Estimated by a model fitted to DFT

crystal; functional; remark; W_sep [J m-2]
Pt₃Si (101̄)/KBr (100) interface; surrogate r²SCAN+rVV10; this method failed a lab check: work of separation; 0.64
BaTe (100)/InSb (110) interface; surrogate r²SCAN+rVV10; -; 0.27
NdGa₂ (101̄2)/rhombohedral MoS₂ (0001) interface; surrogate r²SCAN+rVV10; this method failed a lab check: work of separation; 0.99
hexagonal Co (0001)/tetragonal MoO₂ (101) interface; surrogate r²SCAN+rVV10; -; 2.25
Tm (0001)/PtSe₂ (0001) interface; surrogate r²SCAN+rVV10; -; 2.68
P4/nmm ZrSiS(001) on P42/mnm MoO2(100); surrogate r²SCAN+rVV10; -; 0.47
Mo₃Al₂C (100)/LiTl (100) interface; surrogate r²SCAN+rVV10; -; 2.29
MnPt (101)/Bi (011̄2) interface; surrogate r²SCAN+rVV10; -; 1.71
NbSi₂ (101̄0)/KO (110) interface; surrogate r²SCAN+rVV10; this method failed a lab check: work of separation; 1.87
P63/mmc Os(0001) on I-42d SiO2(101); surrogate r²SCAN+rVV10; this method failed a lab check: work of separation; 2.22
N-terminated TaN (112̄1) (ε-TaN type) with a Rh (111) overlayer; surrogate r²SCAN+rVV10; this method has passed no lab check, and failed one on pairs that react; 3.52
CdTe (110)/PdS (101) interface; surrogate r²SCAN+rVV10; -; 1.07
perovskite CaSnO₃ (100)/TiO₂ (101) [P4₂/mnm] interface; surrogate r²SCAN+rVV10; -; 1.24
YB₆ (111)/TiS₂ (0001) interface; surrogate r²SCAN+rVV10; this method failed a lab check: work of separation; 0.89
Al-terminated 211 MAX-structured Nb₂AlC (0001) with a Nb (110) overlayer; surrogate r²SCAN+rVV10; this method has passed no lab check, and failed one on pairs that react; 4.08
HfSi (210)/InNbO₄ (010) interface; surrogate r²SCAN+rVV10; this method failed a lab check: work of separation; 1.79
Ta₂GaC (0001)/HfSi₂ (010) interface; surrogate r²SCAN+rVV10; -; 5.15
PdHg (110)/Pb (111) interface; surrogate r²SCAN+rVV10; -; 1.5
RuAl₂ (001)/SnSe (100) [Pnma] interface; surrogate r²SCAN+rVV10; -; 1.17
Im-3m Na(110) on P4/mmm MnPd(110); surrogate r²SCAN+rVV10; -; 1.46
Mo₃Te₄ (101̄1)/ZnSiN₂ (010) interface; surrogate r²SCAN+rVV10; this method failed a lab check: work of separation; 0.96
Fm-3m ThSe(100) on Pnma MoGe2(001); surrogate r²SCAN+rVV10; -; 2.18
Fd-3m TiW(110) [bcc (110)] on Fm-3m SnTe(110); surrogate r²SCAN+rVV10; this method failed a lab check: work of separation; 2.3
R-3m HgIn(01-12) on Fm-3m ZrN(100); surrogate r²SCAN+rVV10; -; 1.4
TiSi₂ (001) [Fddd]/NbAu₂ (101̄0) interface; surrogate r²SCAN+rVV10; -; 4.15
Cr₃C (011)/Ti₆Ge₅ (010) interface; surrogate r²SCAN+rVV10; -; 4.89
P21/m MoTe2(001) on Cmcm NiB(010); surrogate r²SCAN+rVV10; -; 0.82
ScNiSb (110)/Y₂Si₂O₇ (010) interface; surrogate r²SCAN+rVV10; -; 1.1
P6/mmm YSi2(11-20) on R-3m Ge4As2Te7(0001); surrogate r²SCAN+rVV10; this method failed a lab check: work of separation; 0.6
C (110) (diamond type) with a Sn (100) overlayer; surrogate r²SCAN+rVV10; this method failed its lab check; 2.33
Ni₃Si (110)/ZnO (101̄0) interface; surrogate r²SCAN+rVV10; this method failed a lab check: work of separation; 2.17
IrO₂ (100)/Pd₁₃Te₃ (111) interface; surrogate r²SCAN+rVV10; -; 2.07